Q: What does ML-r²SCAN+rVV10 give for the InS(010)/CuBSe2(110) interface?
A: The shortest distance across is 2.0 Å.